Provenance: each value below was estimated by a machine-learned model emulating the named method, and none was calculated or measured. Some random noise has been added.

Modelling the nearest-neighbour configuration of a single P atom replacing Mo and a single Pd atom replacing Mo in monolayer MoSe2 (remark: all defects neutral) with ML-HSE06, one finds that the defect-defect binding energy is 1.5 eV.
Result for a defect pair in wurtzite BeO with substitutional Na on the Be site next to the vanadium interstitial, ML-HSE06 level, defect-pair binding energy (all species neutral, positive for attraction): about 7.0 eV.
Our ML-HSE06 estimate of the pair dissociation energy (energy needed to split the neutral pair into isolated neutral defects) for a pair of adjacent defects in HfO2 (P21/c) comprising a single Zr interstitial and an interstitial Ru atom is 0.6 eV.
We report the ML-HSE06 pair dissociation energy (energy needed to split the neutral pair into isolated neutral defects) for Ba at a site normally held by Mo and Br on the S sublattice on neighbouring sites in bulk 2H-MoS2 as 1.9 eV.
The short answer is that the ML-HSE06 binding energy (separated minus paired, all defects neutral) for a pair of adjacent defects in LaAlO3 comprising Ge on the Al sublattice and a single Ca atom replacing La is 4.9 eV.
